Predictions of a model fitted to DFT.

NiAlCr4S8 (P4mm) was studied in ML-DFT (r2SCAN), where its zero-point energy equals 48 meV atom⁻¹.

Sc2Te4SeS (Amm2) was studied in ML-r2SCAN+rVV10, where its zero-point energy equals 25 meV atom⁻¹.

TaAlCo2B2 (P2_1/m) was studied in ML-DFT (r2SCAN), where its zero-point energy equals 65 meV atom⁻¹.

Within ML-DFT (r2SCAN), Lu2ScGaO6 (P2_1/c) is found to have a zero-point energy of 63 meV atom⁻¹.

Ca3La2Si6Ge5O28 (Ia-3d) was studied in ML-DFT (r2SCAN), where its zero-point energy equals 84 meV atom⁻¹.

PdS2 (Pa-3) was studied in ML-DFT (r2SCAN), where its zero-point energy equals 39 meV atom⁻¹.

Within ML-DFT (r2SCAN), Ca2MgUN4 (I4/mmm) is found to have a zero-point energy of 59 meV atom⁻¹.

Within ML-r2SCAN+rVV10, Cs2PtBr4 (P4/mmm) is found to have a zero-point energy of 17 meV atom⁻¹.